These calculated values have been blurred a little, so none is exact.

In approximate r2SCAN meta-GGA, the average segregation energy per defect associated with a Σ17(410) boundary in copper missing both its loosely packed atom and its tightly packed atom is -0.28 eV.
If you need the average segregation energy per defect for a Σ5 twist (100) grain boundary in Cu, second form, with its tight atom taken out, approximate LDA (VASP, on a learned potential's structure) gives about -0.49 eV.
Checked the approximate r²SCAN (VASP, on a learned potential's structure, cutoff ev: 450, mesh ang: 32, semicore: True) average segregation energy per defect for a (11-24) grain boundary in Ru with O in hole 2 and got about -1.57 eV.
The approximate r²SCAN (Ansatz, on a learned potential's structure, mesh ang: 32) number for the average segregation energy per defect of a (10$\bar{1}$1) grain boundary in Ru with interstitial O at site 3 is -0.6 eV.
Checked the approximate r2SCAN meta-GGA average segregation energy per defect for a Σ3(111) boundary in molybdenum containing an interstitial oxygen impurity at site 1 and got -2.5 eV.
Checked the approximate r²SCAN (Ansatz, on a learned potential's structure, mesh ang: 32) average segregation energy per defect for a Σ3(111) grain boundary in W with H in hole 1 and got about -1.03 eV.
This section concerns a Σ5(210) grain boundary in Co with B in hole 1, whose average segregation energy per defect in approximate r²SCAN (Ansatz, relaxing) is -1.90 eV.
The predicted average segregation energy per defect for a (10-15) grain boundary in Ru with C in hole 1 and C in hole 2 and S for its roomy atom, using approximate r²SCAN (Ansatz, on a learned potential's structure, mesh ang: 32), is about -2.2 eV.
Entry for the 2-fold Cu Σ19(331) GB supercell with S_Cu at the loose site: approximate r²SCAN (VASP, on a learned potential's structure, cutoff ev: 450, mesh ang: 45) average segregation energy per defect = -0.7 eV.
Using approximate r2SCAN meta-GGA, we find that the average segregation energy per defect for the second variant of the (10$\bar{1}$3) grain boundary in ruthenium with the atom at its most crowded site removed is about -1.3 eV.
Applied to a Σ5(310) grain boundary in molybdenum with phosphorus occupying interstice 1 and chlorine replacing the host atom at the spacious site, approximate r2SCAN meta-GGA gives the average segregation energy per defect as about -2.17 eV.
The average segregation energy per defect that approximate r²SCAN (VASP, cutoff ev: 450, mesh ang: 32) assigns to the Co Σ11(113) grain boundary with Si substituted at the tight site is about 0.0 eV.
In approximate HSE06 (Ansatz, on a learned potential's structure, mesh ang: 24), the average segregation energy per defect associated with the Ir Σ11(113) grain boundary with Si substituted at the tight site is -0.68 eV.
Based on approximate r²SCAN (VASP, on a learned potential's structure, cutoff ev: 450, mesh ang: 32, semicore: True), the average segregation energy per defect for a (10$\bar{1}$1) grain boundary in Ru with interstitial C at site 1 is estimated at about -0.72 eV.
For the average segregation energy per defect for a Σ3(111) grain boundary in W (structure 2) with a vacancy at the compressed site, the approximate r²SCAN (Ansatz, on a learned potential's structure, grain ang: 15, mesh ang: 32, relaxed ang: 10) value is -4.28 eV.
